Surrogate-model predictions

| Formula | Theory | Work per unit area to separate the interface into two free surfaces [J/m^2] |
|---|---|---|
| rhombohedral ZnTiO3(10-14)/orthorhombic P2O5(100) stack | ML-r²SCAN+rVV10 | 0.55 |